Crystal; Symmetry; Theory; vF,rms [×10⁵ m/s]
monoclinic Ba2PdLi6Al3; P2/m; ML-r2SCAN; 4.2
orthorhombic InRhTe; Pnma; ML-r2SCAN; 4.6
Ce2Sc3CuAu; P2; ML-r2SCAN; 1.4
orthorhombic Sr4La5Co3Bi6Pd3N3; Cmcm; ML-r2SCAN+rVV10; 3.0
CeNi4Ge; Cmmm; ML-r2SCAN; 2.5
tetragonal Sr2Ca6Ga3Ni4RhN4; P4mm; ML-r2SCAN; 3.6
AlIn3Ga2P3; P-31m; ML-r2SCAN; 7.5
monoclinic Rh3Si2Ru4; C2/m; ML-r2SCAN; 2.9
tetragonal SrAu2Co4; I4/mmm; ML-r2SCAN; 4.2
triclinic La2YGa6Co3; P1; ML-r2SCAN; 2.3
monoclinic Ca4Mn5Al2; P2/m; ML-r2SCAN; 2.5
tetragonal VCu4Cr; P4/mmm; ML-r2SCAN; 4.1